Machine-learning estimates, not calculations

Crystal	Symmetry	System	Theory	Remark	Result
wurtzite BeO	P63mc	complex of As replacing a Be atom and a Be vacancy	ML-predicted HSE06	shallow levels aren't counted	transition level above valence band (0/-1) 3.79 eV
4H-SiC	-	nearest-neighbour pair of substitutional Sn on the C site and one P atom in place of a host Si atom	ML-HSE06	shallow levels aren't counted	+2/+1 charge-state transition energy above the VBM 0.15 eV